| crystal | symmetry | case | method | remark | result |
|---|---|---|---|---|---|
| orthorhombic SrCu₂Si₂O₇ | #62 | - | ML-r²SCAN | - | vibrational free energy (200 K) 70.2 meV/atom |
| La2ZnAu4Al3 | P-4m2 | - | ML-r²SCAN | - | interband ε2 (5 eV) 8.38 |
| triclinic Gd₅Co₂O₁₂ | #1 | - | ML-r2SCAN+U | - | density 7.56 g/cm³ |
| Ba2AgGa2 | C2/m | - | ML-r²SCAN | - | interband ε2 (1.25 eV) 21.9 |
| Pm-3m PrHg(110) on Pnma MoO3(100) | - | - | ML-r2SCAN+rVV10 | - | shortest distance across 2.23 Å |
| monoclinic Sc₅Zn₃Ga₅Ni₂O₂₀ | #4 | - | ML-r2SCAN+U | - | Young's modulus 194 GPa |
| tetragonal VCo₂AlC | #123 | - | ML-r²SCAN | - | absorption of a small sphere in water (400 to 700 nm) 14.3 μm²/μm³ |
| tetragonal Sc₅Ni₂Bi | #140 | - | ML-r²SCAN | - | interband ε2 (0.5 eV) 66 |
| hexagonal NiSb(0001) on top of orthorhombic CoGe₂(201) | - | - | ML-r2SCAN+rVV10 | - | contact potential -0.26 eV |
| FrMn2F6 | Pnma | at 300 K | ML-r2SCAN+U | - | lattice thermal diffusivity 0.50 mm²/s |
| monoclinic Tb₂Ru₂O₇ (terbium ruthenate) | #12 | - | ML-r²SCAN | 4f levels left out | gap slope with pressure -2 meV/GPa |
| triclinic Ba₆CoSiC₆N₆ | #2 | - | ML-r2SCAN+rVV10 shifted to the HSE06 gap | - | refractive index at 589 nm 2.68 |